## As4S4 [C2/c], interstitial Al
an ML model of the study of a defect (r2SCAN+rVV10, against HSE06's band edges) results
remark: further charges may be stable
mid-gap defect formation energy in the most favourable chemical-potential limit: 3.3 eV

## Sc(0001) coating on SnO2(110)
ML-r2SCAN+rVV10 with HSE06 band edges results
electron barrier height: -0.5 eV

## Tl(0001) coating on rutile-structured GeO2(101)
ML-r2SCAN+rVV10 with HSE06 band edges results
electron barrier height: 0.5 eV

## MgGeN2 [Pna21], Cr on Mg's site, in the growth that favours it most
ML-r2SCAN with HSE06 band edges results
remark: further charges may be stable
E_form (EF at midgap): 1.4 eV